Machine-learning estimates, not calculations

ML-predicted r²SCAN+rVV10 gives a film of Ir₂Si(100) [Pnma] on W(110) [Im3̄m] an interface separation energy of 5.49 J/m^2.
ML-predicted r²SCAN+rVV10 gives P-3m1 Zr5Te6(10-10) on Pmn21 Cu3AsS4(010) (remark: this method failed a lab check: work of separation) an interface separation energy of 0.99 J/m^2.
ML-predicted r²SCAN+rVV10 gives a film of BaCl₂(100) [Pnma] on NaF(100) [Fm3̄m] an interface separation energy of 0.2 J/m^2.
ML-predicted r²SCAN+rVV10 predicts that Cmcm Y3Ge4(001) on Pm-3m TbHg(100) has an interface separation energy of 2.34 J/m^2.
ML-predicted r²SCAN+rVV10 gives a film of ErMg(111) [Pm3̄m] on Li₃Sb(111) [Fm3̄m] (remark: this method failed a lab check: work of separation) an interface separation energy of 1.26 J/m^2.
ML-predicted r²SCAN+rVV10 gives P-6m2 NbN(10-10) on P4/mmm NbRu(111) an interface separation energy of 4 J/m^2.
ML-predicted r²SCAN+rVV10 predicts that a film of BaHCl(001) [P4/nmm] on Zr₂N₂S(0001) [P6₃/mmc] has an interface separation energy of 0.38 J/m^2.
ML-predicted r²SCAN+rVV10 predicts that the interface between Al₃Sc(111) and MgO(110) (remark: this method failed a lab check: a work of adhesion's change between two substrates) has a work of interfacial separation per unit area of 1.7 J/m^2.
ML-predicted r²SCAN+rVV10 gives a film of NiGe(101) [Pnma] on V₂AlC(101̄0) [P6₃/mmc] an interface separation energy of 2.35 J/m^2.
ML-predicted r²SCAN+rVV10 predicts that a film of ZrGe(010) [Pnma] on ZrH₂(101) [I4/mmm] has an interface separation energy of 2.28 J/m^2.
ML-predicted r²SCAN+rVV10 predicts that a film of Ni₃P(110) [I4̄] on SnF₃(100) [Fm3̄m] (remark: this method failed a lab check: work of separation) has an interface separation energy of 0.51 J/m^2.
ML-predicted r²SCAN+rVV10 gives Pmmn Cu3Ge(100) on I4/mmm Na2HgO2(110) (remark: this method failed a lab check: work of separation) an interface separation energy of 0.79 J/m^2.
ML-predicted r²SCAN+rVV10 predicts that a film of Hf₃Si₂(100) [P4/mbm] on Ta(110) [Im3̄m] has an interface separation energy of 3.82 J/m^2.
ML-predicted r²SCAN+rVV10 gives a film of Li(110) [Im3̄m] on Ru₇B₃(0001) [P6₃mc] an interface separation energy of 3.12 J/m^2.
ML-predicted r²SCAN+rVV10 gives a film of Cu₂GeTe₃(101) [Imm2] on Pb(111) [Fm3̄m] an interface separation energy of 0.94 J/m^2.
ML-predicted r²SCAN+rVV10 gives a film of GeSe(100) [Pnma] on Tl₂O(0001) [R3̄m] an interface separation energy of 0.4 J/m^2.
ML-predicted r²SCAN+rVV10 gives a film of LaMg₂(111) [Fd3̄m] on SrHg(111) [Pm3̄m] an interface separation energy of 1.55 J/m^2.
ML-predicted r²SCAN+rVV10 predicts that a film of TiB(101) [Pnma] on Mn₃Ga(001) [I4/mmm] has an interface separation energy of 4.28 J/m^2.
ML-predicted r²SCAN+rVV10 gives C2/m In2Ge2O7(111) on Fm-3m SrTe(100) an interface separation energy of 0.79 J/m^2.
ML-predicted r²SCAN+rVV10 predicts that I4/mmm NbGa3(112) on Fd-3m LaRh2(110) has an interface separation energy of 3.13 J/m^2.
ML-predicted r²SCAN+rVV10 gives the interface between Na(110) and Al-terminated Nb₂AlC(0001) (remark: this method has passed no lab check, and failed one on pairs that react) a work of interfacial separation per unit area of 1.15 J/m^2.
ML-predicted r²SCAN+rVV10 gives a film of BaSe₃(100) [P4̄2₁m] on Bi₂Se₃(0001) [R3̄m] an interface separation energy of 0.3 J/m^2.
ML-predicted r²SCAN+rVV10 predicts that a film of Ag(110) [Fm3̄m] on Cu₂HgSiTe₄(103) [I4̄2m] (remark: this method failed a lab check: work of separation) has an interface separation energy of 1.16 J/m^2.
ML-predicted r²SCAN+rVV10 predicts that a film of ZnCN₂(110) [I4̄2d] on CdCl₂(0001) [R3̄m] has an interface separation energy of 0.22 J/m^2.